Surrogate-model predictions

With estimated r2SCAN+rVV10, we obtain for the cubic TbN(100)/rhombohedral LaAlO3(01-12) interface an ideal work of separation (W_sep) of 1.2 J m-2.
With estimated r2SCAN+rVV10, we obtain for the rhombohedral Ni3C(01-12)/tetragonal ZnCN2(110) interface (remark: this method failed a lab check: work of separation) an ideal work of separation (W_sep) of 1.4 J m-2.